1. La0.5Bi0.5Ga0.5Y0.5O3/LaScO3, pseudomorphic on PbZr0.75Sn0.25O3(001): an ML model of a dielectric-dependent hybrid + spin-orbit coupling (remark: this method failed a lab check) CBM of LaScO3 relative to La0.5Bi0.5Ga0.5Y0.5O3 1.56 eV
2. SrSnO3/YScO3, pseudomorphic on K0.5Na0.5Nb0.5Sb0.5O3(001): an ML model of a dielectric-dependent hybrid + spin-orbit coupling (remark: this method failed a lab check) CBM of YScO3 relative to SrSnO3 2.91 eV
3. β-(Al0.625Ga0.375)2O3/β-(Al0.75In0.25)2O3, pseudomorphic on β-Al1.25In0.25Ga0.5O3(−201): an ML model of a dielectric-dependent hybrid + spin-orbit coupling (remark: this method failed a lab check) CBM of β-Al1.5In0.5O3 relative to β-Al1.25Ga0.75O3 -0.09 eV
4. β-Al0.25In0.25Ga1.5O3/β-Al2O3, pseudomorphic on β-Al1.25In0.25Ga0.5O3(−201): an ML model of a dielectric-dependent hybrid + spin-orbit coupling (remark: this method failed a lab check) CBM of β-Al2O3 relative to β-Al0.25In0.25Ga1.5O3 1.67 eV
5. β-AlGaO3/β-AlIn0.5Ga0.5O3, pseudomorphic on β-Al0.75Ga1.25O3(010): an ML model of a dielectric-dependent hybrid + spin-orbit coupling (remark: this method failed a lab check) CBM of β-AlIn0.5Ga0.5O3 relative to β-AlGaO3 -1.20 eV
6. β-(In0.125Ga0.875)2O3/β-(In0.25Ga0.75)2O3, pseudomorphic on β-Al0.75In0.5Ga0.75O3(−201): an ML model of a dielectric-dependent hybrid + spin-orbit coupling (remark: this method failed a lab check) CBM of β-In0.5Ga1.5O3 relative to β-In0.25Ga1.75O3 -0.05 eV
7. SrSnO3/AgTa0.5Sb0.5O3 on SrTiO3(001): an ML model of a dielectric-dependent hybrid + spin-orbit coupling (remark: this method failed a lab check) CBM of AgTa0.5Sb0.5O3 relative to SrSnO3 0.03 eV
8. PbTiO3/Sr0.5Pb0.5HfO3, pseudomorphic on Ba0.5Pb0.5TiO3(001): an ML model of a dielectric-dependent hybrid + spin-orbit coupling (remark: this method failed a lab check) CBM of Sr0.5Pb0.5HfO3 relative to PbTiO3 1.39 eV
9. PbSn0.75Ti0.25O3/PbHfO3 on AgSbO3(001): an ML model of a dielectric-dependent hybrid + spin-orbit coupling (remark: this method failed a lab check) CBM of PbHfO3 relative to PbSn0.75Ti0.25O3 0.10 eV
10. PbTi0.25Ge0.75O3/YScO3 on CaZr0.25Hf0.75O3(001): an ML model of a dielectric-dependent hybrid + spin-orbit coupling (remark: this method failed a lab check) CBM of YScO3 relative to PbTi0.25Ge0.75O3 3.23 eV
11. SrZrO3/Ba0.5Sr0.5HfO3, pseudomorphic on LaScO3(001): an ML model of a dielectric-dependent hybrid + spin-orbit coupling (remark: this method failed a lab check) CBM of Ba0.5Sr0.5HfO3 relative to SrZrO3 0.13 eV
12. PbSnO3/SrZr0.75Ti0.25O3, pseudomorphic on LaAl0.25Sc0.75O3(001): an ML model of a dielectric-dependent hybrid + spin-orbit coupling (remark: this method failed a lab check) CBM of SrZr0.75Ti0.25O3 relative to PbSnO3 0.82 eV